Neural-network predictions

## monoclinic Ti5LiC4 (C2/m)
ML-DFT-r2SCAN results
ρ(300 K): 57 μΩ cm

## TaB2 (Fd-3m), (100) surface
ML-DFT-r2SCAN results
work function: 4.15 eV

## KCaAs3O9 (P-6c2), K migration by the vacancy mechanism, charge: 1, path: the easiest
ML-r²SCAN on a learned potential's paths results
diffusion energy barrier: 0.88 eV

## rhombohedral TiSnSi2Se6 (R3), (10-14) face
ML-r²SCAN+rVV10 results
surface energy σ: 0.36 J m-2

## P63/mmc WSe2(0001) on Pna21 ZnSiN2(010)
ML-r²SCAN+rVV10 results
remark: this method failed a lab check
ideal work of separation (W_sep): 0.39 J m-2

## glassy 61.1HfO2-22.9Al2O3-8.3La2O3-7.6Ga2O3 (mol%)
ML-r²SCAN+rVV10 results
remark: a learned potential made the glass
Young's modulus: 132 GPa

## orthorhombic Fr4Cs3Rb2As3 (Pna21), evaluated at temperature T = 300 K
ML-DFT-r2SCAN results
isotopically pure lattice thermal conductivity: 0.244 W/(m K)

## In0.6875Al0.25Ga0.0625As/GaAsSb (75% Sb) heterojunction (substrate: InP(001))
ML-HSE06 with spin–orbit coupling results
remark: this method failed a lab check
CBM of GaAs0.25Sb0.75 relative to In0.6875Al0.25Ga0.0625As: 0.46 eV

## Pb2ZrTiO6 (I4mm)
ML-DFT-HSE06 results
estimated E_gap: 3.50 eV

## GdNiO2 (P21/m), (001) surface
ML-DFT-r2SCAN results
ionization potential: 4.09 eV

## nickel containing dissolved germanium at 500 kelvin
ML-DFT-r2SCAN results
grain boundary segregation free energy: -0.38 eV

## trigonal MgZnCoF6 (P-31c)
ML-r²SCAN+U results
estimated E_gap: 4.12 eV

## orthorhombic TiGe11B8C4 (Cmmm)
ML-DFT-r2SCAN results
bulk elastic modulus: 133 GPa

## Li3Sm3(BO3)4 (P63mc), (10-10) surface
ML-r²SCAN+rVV10 results
remark: 4f levels left out
ionization potential: 5.49 eV

## Cu2HgSiS4 (Pmn21), Se on S's site
ML-r²SCAN with HSE06 band edges results
remark: further charges may be stable
acceptor ionization energy (0/1-): 1.81 eV

## iridium containing dissolved niobium at 400 kelvin
ML-DFT-r2SCAN results
grain boundary segregation free energy: -0.37 eV

## Rh3Ti–amorphous HfSiO4 interface
ML-DFT-r2SCAN results
remark: a learned potential made the glass; this method failed a lab check
Φm,eff: 4.63 eV

## triclinic Ba2V3Cr2AsO16 (P-1)
ML-r²SCAN+rVV10 results
bulk elastic modulus: 61 GPa

## film of cubic BeSe(110) on cubic ScPt3(111)
ML-r²SCAN+rVV10 results
remark: this method failed a lab check
ideal work of separation (W_sep): 1.69 J m-2

## BaMnAsF (P4/nmm), (101) surface, from the bulk band edges
ML-DFT-HSE06 results
ionization potential: 3.97 eV

## triclinic Ba3Zr2H3Cl3O6 (P-1)
ML-DFT-r2SCAN results
directionally averaged lattice thermal conductivity κl at room temperature for a monoisotopic composition (Peierls–Boltzmann equation, r2SCAN): 1.48 W/(m K)

## trigonal V2OF5 (P31), F vacancy (v_{F}) diffusion, ion charge: -1, path: the easiest
ML-HSE06 on a learned potential's paths results
diffusion energy barrier: 0.45 eV

## Gd3Si2S8Br (C2/c), (24-1) surface
ML-DFT-r2SCAN results
surface energy σ: 0.42 J m-2

## orthorhombic Ti2TaV2B6 (Pmmn), neutral Ti monovacancy (v_{Ti}), μ_Ti at the Ti-rich limit
ML-DFT-r2SCAN results
defect formation enthalpy ΔHf: 4.58 eV

## orthorhombic NaGaH4 (Cmcm)
ML-DFT-r2SCAN results
effective mass of electrons: 0.61 m_0

## rhodium containing dissolved boron at 600 kelvin
ML-DFT-r2SCAN results
grain boundary segregation free energy: -1.18 eV

## F2S2Se (R-3m), Se on F's site
ML-DFT-HSE06 results
remark: further charges may be stable
acceptor ionization energy (0/1-): 1.36 eV

## PdAgZn5 (Imma)
ML-DFT-r2SCAN results
estimated E_gap: 0.00 eV

## rhombohedral La3Pt2Ga7 (R-3m)
ML-DFT-r2SCAN results
formation energy per atom: -0.81 eV atom⁻¹

## LaInO3/Ba0.5Pb0.5Hf0.25Ge0.75O3 on NaSbO3(001)
an ML model of a dielectric-dependent hybrid with spin–orbit coupling results
remark: this method failed a lab check
CBM of Ba0.5Pb0.5Hf0.25Ge0.75O3 relative to LaInO3: -1.42 eV

## trigonal Mg6Sc4N5 (P-3m1), (0001) face
ML-DFT-r2SCAN results
adsorption energy E_ads of N at the r2SCAN level: -0.96 eV

## tetragonal CaSn2Sb (P4/mmm), (112) face
ML-r²SCAN+rVV10 results
work function: 3.75 eV